{"compound": "intermetallic Sc2ZrCu3Al3", "space_group": "Amm2", "method": "ML-DFT (r2SCAN)", "Drude plasma frequency [eV]": 3.22}
{"compound": "copper aluminum oxide (CuAl3O5)", "space_group": "P6_3/mmc", "system": "Vac_Al defect, in the growth environment that most promotes this defect", "method": "ML-r²SCAN with HSE06 band edges", "remark": "further charges may be stable", "midgap formation energy [eV]": 0.35}
{"compound": "intermetallic BaNiIn", "space_group": "P2_13", "method": "ML-DFT (r2SCAN)", "B0 [GPa]": 41.4}
{"compound": "intermetallic YbPtIn4", "space_group": "Cmcm", "method": "ML-DFT (r2SCAN)", "estimated band gap [eV]": 0.00}
{"compound": "Se solute in Ag at 600 K", "method": "ML-DFT (r2SCAN)", "GB segregation free energy [eV]": -0.32}
{"compound": "Ge4S5 (01-12)", "space_group": "P-3m1", "method": "ML-r²SCAN+rVV10", "work function Φ [eV]": 5.00}
{"compound": "GeO(SeO3)", "space_group": "Pnma", "method": "ML-r²SCAN+D4", "static dielectric constant κ": 9.2}
{"compound": "glassy cobalt-barium (79 at.% Co and 21 at.% Ba)", "method": "ML-DFT (r2SCAN)", "remark": "a learned potential made the glass", "energy of formation from the elements [eV atom⁻¹]": 0.12}